# Predictions of a model fitted to DFT (not calculations)

When a dilute In solute in Hf in P63/mmc is calculated with ML-r2SCAN, the dissolution energy from the elemental solute is -0.57 eV.
We ran ML-r²SCAN+rVV10 on HgBeTe2 in Cm and found that its heat of formation is -0.26 eV/atom.
When amorphous Si84Cu16 at 2.397 g/cm³ is calculated with ML-r²SCAN+rVV10 (remark: a learned potential made the glass), the formation energy per atom (E_form) is 0.25 eV/atom.
We ran ML-r²SCAN on a learned potential's paths on rhodium interstitial migration in CuO4RhZn in Imma, orthorhombic (path: the easiest) and found that its migration barrier is 0.56 eV.
We ran ML-r2SCAN on YMg6Al8Cu2Ni6 in R-3m and found that its predicted electronic band gap is 0.00 eV.
When ThSiO4 (100) deposited on SrMg2N2 (0001) is calculated with ML-r²SCAN+rVV10 (remark: this method failed a lab check), the ideal work of separation (W_sep) is 1.09 J/m^2.
When ScCrO3 in P-62m is calculated with ML-r²SCAN+U and HSE06, the high-frequency dielectric constant is 4.89.
When BeN4P2 in I-42d, tetragonal is calculated with ML-r2SCAN, the shear modulus is 189 GPa.
When an InSb/In0.4375Ga0.5625As0.3125Sb0.6875 heterostructure (substrate: GaSb(001)) is calculated with ML-HSE06 + spin-orbit coupling (remark: this method failed a lab check), the E_v(InSb) - E_v(In0.4375Ga0.5625As0.3125Sb0.6875) is 0.41 eV.
We ran ML-r²SCAN+rVV10 with HSE06 band edges on Li vacancy in Li2CdSnTe2S2 in C2 (remark: further charges may be stable) and found that its ε(−1/0) − E_v is 0.50 eV.
When amorphous Ge34Se62Te4 is calculated with ML-r²SCAN+rVV10 (remark: a learned potential made the glass), the dens. is 4.24 g/cm³.
When Mg (0001) deposited on Ni2Si (001), lattice match 2 is calculated with ML-r²SCAN+rVV10 (remark: this method failed a lab check), the ideal work of separation (W_sep) is 2.61 J/m^2.
When a neutral selenium vacancy in BiScSe in P4/nmm, tetragonal (selenium-rich environment) is calculated with ML-r²SCAN+rVV10, the defect formation enthalpy ΔH_f is 3.63 eV.
When HfIr3 on ZnS (110) is calculated with ML-r2SCAN, the interfacial energy is 0.89 J/m^2.
When AsCa3O5ScTh in P1, triclinic is calculated with ML-r²SCAN+rVV10, the compression modulus is 103 GPa.
When Rh on CdSe (10-10) is calculated with ML-r2SCAN, the interfacial energy is 1.15 J/m^2.
When a crystalline W3Ir/a-Al2O3 gate stack is calculated with ML-r2SCAN (remark: a learned potential made the glass; this method failed a lab check), the effective work function is 4.62 eV.
When the ORu2Zr (211) surface in P4/mmm, tetragonal is calculated with ML-r2SCAN, the surface formation energy is 1.79 J/m^2.
We ran ML-r2SCAN on Si and Pt on each other's sites in Sc2PtSi2 in C2/m (charge: 0) and found that its site-exchange energy for two neighboring atoms is 1.24 eV.
When the (1-10) surface of C7H3Cl2NO in P-1 (from the bulk band edges) is calculated with ML-r2SCAN, the valence band maximum below the vacuum level is 5.84 eV.
When the Cu2Sc (001) surface in Cmmm, orthorhombic is calculated with ML-r2SCAN, the vacuum work function is 4.12 eV.
We ran ML-HSE06 + spin-orbit coupling on an Al0.4375Ga0.5625As0.4375Sb0.5625/In0.5625Al0.1875Ga0.25As heterostructure (substrate: AlAs0.25Sb0.75(001)) (remark: this method failed a lab check) and found that its E_c(In0.5625Al0.1875Ga0.25As) - E_c(Al0.4375Ga0.5625As0.4375Sb0.5625) is -0.70 eV.
When amorphous Sb47Si11Se34S8 is calculated with an ML model of a learned potential, the dens. is 4.75 g/cm³.
When Nb3Al in Fm-3m is calculated with ML-r2SCAN, the electrical resistivity at 300 K is 39.9 μΩ-cm.